Q: What does ML-hybrid DFT (HSE06) give for ZnTiZrNaF₁₁ (Pc)?
A: The electronic contribution to the dielectric constant is 2.16.

Q: What does ML-DFT (r2SCAN) give for MoSn₂O₇ (P2₁/c)?
A: The electronic contribution to the dielectric constant from r2SCAN is 4.77.

Q: What does ML-HSE06, on the structure from r2SCAN+U give for Fe₆In₂Mn₃ZrO₁₈ (Pmmm)?
A: The electronic contribution to the dielectric constant is 5.42.

Task: estimate the ML-HSE06, on the structure from r2SCAN+U result for YBiWO6 (P-31c).
Answer: electronic contribution to the dielectric constant 5.22